Estimates for ideal, clean interfaces

cubic Ir(111) on tetragonal YB4(100)
functional: surrogate r2SCAN+rVV10
work per unit area to separate the interface into two free surfaces: 3.52 J/m²

P3121 AlPO4(0001) on Fm-3m K2Te(111)
functional: surrogate r2SCAN+rVV10
work per unit area to separate the interface into two free surfaces: 1.15 J/m²

orthorhombic Mo2C(101) on tetragonal RuO2(100)
functional: surrogate r2SCAN+rVV10
work per unit area to separate the interface into two free surfaces: 3.87 J/m²

R-3m Bi(0001) on Fm-3m Be2C(111)
functional: surrogate r2SCAN+rVV10
remark: this method failed a lab check: work of separation
work per unit area to separate the interface into two free surfaces: 0.39 J/m²

hexagonal MgB2(10-11) on hexagonal Ti(10-11)
functional: surrogate r2SCAN+rVV10
work per unit area to separate the interface into two free surfaces: 4.14 J/m²

cubic ErAs(100) on hexagonal BN(0001)
functional: surrogate r2SCAN+rVV10
remark: this method failed a lab check: work of separation
work per unit area to separate the interface into two free surfaces: 0.39 J/m²

Pm-3m TbZn(110) on Cmcm ScGe2(010)
functional: surrogate r2SCAN+rVV10
work per unit area to separate the interface into two free surfaces: 2.44 J/m²

tetragonal Ta3B2(110) on monoclinic CuAl(11-2)
functional: surrogate r2SCAN+rVV10
work per unit area to separate the interface into two free surfaces: 4.07 J/m²